Machine-learning estimates, not calculations

crystal	functional	remark	W_sep [J m⁻²]
ScNi2 (100) (Fd-3m)/ScPt (110) (Pm-3m)	ML-estimated r2SCAN+rVV10	-	3.06
MgAg (110) (Pm-3m)/Ca3Ti2O7 (100) (Cmc2_1)	ML-estimated r2SCAN+rVV10	this method failed a lab check: work of separation	1.08